Estimated by a model fitted to DFT

Within ML-estimated r2SCAN+rVV10, P63/mmc Tl(10-10) on Pmc21 InGaN2(010) [wurtzite (10-10)] (remark: this method failed a lab check: work of separation) is found to have a work of separation of 1.4 J/m².